Estimates for ideal, clean interfaces

[surrogate r²SCAN+rVV10] Ti₅Se₄(100)/PbS(110) (remark: this method failed a lab check: work of separation): work of separation = 0.46 J/m^2
[surrogate r²SCAN+rVV10] VP(101̄0)/LiGa(110): work of separation = 1.71 J/m^2
[surrogate r²SCAN+rVV10] Ti(101̄1)/ScVO₄(101) (remark: this method failed a lab check: work of separation): work of separation = 3.68 J/m^2
[surrogate r²SCAN+rVV10] TiN(100)/RhTe(101̄0): work of separation = 0.83 J/m^2
[surrogate r²SCAN+rVV10] Mg(101̄1)/ThN(100): work of separation = 1.25 J/m^2
[surrogate r²SCAN+rVV10] BaPd(010)/Ti₂O₃(112̄0): work of separation = 0.89 J/m^2
[surrogate r²SCAN+rVV10] Pd₃Sn(111)/FeP₂(010) (remark: this method failed a lab check: work of separation): work of separation = 2.73 J/m^2
[surrogate r²SCAN+rVV10] Rh(110)/SbI₃(011̄2) (remark: this method failed a lab check: work of separation): work of separation = 2.05 J/m^2
[surrogate r²SCAN+rVV10] TiGa₃(101)/AlSb(110) (remark: this method failed a lab check: work of separation): work of separation = 1.53 J/m^2
[surrogate r²SCAN+rVV10] LiI(100)/hexagonal MoTe₂(0001): work of separation = 0.25 J/m^2
[surrogate r²SCAN+rVV10] SiC(110) (F4̄3m)/Ta₂O₅(100): work of separation = 1.88 J/m^2
[surrogate r²SCAN+rVV10] film of Li(110) on fluorite-type BaF₂(111) (remark: this method failed a lab check: a work of adhesion's change between two substrates): work of separation = 0.58 J/m^2